1. Ti12V10Mo2Ir9 (I4/mmm): ML-r²SCAN unscreened plasma frequency 3.30 eV
2. Mo3Mn8Ir (Pnnm): ML-r²SCAN unscreened plasma frequency 1.69 eV
3. CaAg6Ge2 (P4/mmm): ML-r²SCAN unscreened plasma frequency 5.49 eV
4. Ca3Au2Ga9 (Immm): ML-r²SCAN unscreened plasma frequency 4.20 eV
5. ScNbIn (C2/m): ML-r²SCAN unscreened plasma frequency 2.99 eV
6. ScZr2NbCu2Al3 (P-1): ML-r²SCAN unscreened plasma frequency 2.41 eV
7. VRuSi6 (P4/mmm): ML-r²SCAN unscreened plasma frequency 2.40 eV
8. ZrZnSi (Pnma): ML-r²SCAN unscreened plasma frequency 2.18 eV
9. Gd2Zn3Ge (Pmm2): ML-r²SCAN unscreened plasma frequency 3.66 eV
10. La16IrPd4Rh (C2/m): ML-r2SCAN, from the Fermi surface mean intraband plasma frequency 1.99 eV
11. VNb3Mo8 (Immm): ML-r²SCAN unscreened plasma frequency 6.78 eV
12. GdY2 (Fd-3m): ML-r²SCAN unscreened plasma frequency 2.15 eV